Source of all values: a machine-learned model estimating the named method's output, not calculations or measurements. Some random noise has been added.

The estimated r2SCAN prediction for the best-site segregation energy of an interstitial Na atom at the junction of YNi and Si(001) (remark: an idealized interface) is -1.19 eV.
Density functional theory with estimated HSE06 puts the pairwise binding energy for an extra W atom between lattice sites with vanadium at an interstitial site as its nearest neighbour in zinc-blende AlAs (remark: all defects neutral) at 1.7 eV.
Estimated defect-pair binding energy (all species neutral, positive for attraction) for Te at a site normally held by O and Pd at an interstitial site on neighbouring sites in GeO2 (P42/mnm) (estimated HSE06): 0.4 eV.
The estimated r2SCAN result for the solute segregation energy (energy with the dopant at its preferred interface site less that with it in the semiconductor) of interstitial Hf at the junction of Zr3Cu4Si2 (relaxed from COD 1539121) and Si(110) (remark: an idealized interface) is about -1.2 eV.
The segregation energy (energy change on moving the dopant from inside the semiconductor to its most stable interface site) obtained with estimated r2SCAN for P occupying one Si site at an interface site in the Re/Si(110) stack (remark: an idealized interface) is about -0.8 eV.
For substitutional Hf on the Si site with interstitial Zn as its nearest neighbour in α-quartz SiO2, the neutral-state binding energy expected from estimated HSE06 is 1.0 eV.
Modelling a complex of the Si monovacancy and substitutional Re on the Zr site at nearest-neighbour separation in zircon, ZrSiO4 with estimated HSE06, one finds that the pair binding energy (energy of the isolated neutral defects minus that of the neutral pair) is 4.4 eV.
The table lists the estimated r2SCAN work of separation for the Ca(001)-on-B-ended ZrB2(0001) (aluminium diboride structure) interface carrying 9.6e14 atoms/cm² of F (remark: not checked against measurements) as 3.2 J/m2.
Applied to Ir(111) on ZrO2(-111) (baddeleyite structure) with 4.5e14 S atoms per square centimetre trapped beneath the film (remark: not checked against measurements), estimated r2SCAN gives the relaxed work of separation (impurity left on the energetically preferred surface) as 0.1 J/m².
Note that the estimated r2SCAN interfacial segregation energy (energy at the preferred interface site, taking the semiconductor interior as zero) for an extra Au atom between lattice sites at the Sr5Ge3/SiGe(001) interface (remark: an idealized interface) is about -3.3 eV.
For one Ag atom in an interstitial position and Mo substituting for Si in adjacent positions in the Si lattice, estimated HSE06 gives the neutral-pair binding energy as 2.90 eV.
The estimated HSE06 value of the capture energy (drop in energy on adding one neutral interstitial to the neutral cluster) for an interstitial Pt atom added to the Ga3V cluster in Si (Fd-3m) is 3.6 eV.
What does estimated r2SCAN+rVV10 give for the relaxed adhesion energy (work per area to split the interface, minimized over which surface keeps the impurity) of a film of In(101) on LiF(110) (rock salt structure) with C at an areal density of 7.5 nm^-2 at the interface (remark: this method failed a lab check: a work of adhesion's change between two substrates)? 0.41 J/m2.
Note that the estimated HSE06 pair binding energy (neutral charge states, negative if unbound) for a single Sc interstitial as a nearest neighbour of Bi substituting for Si in SiGe is about 0.5 eV.
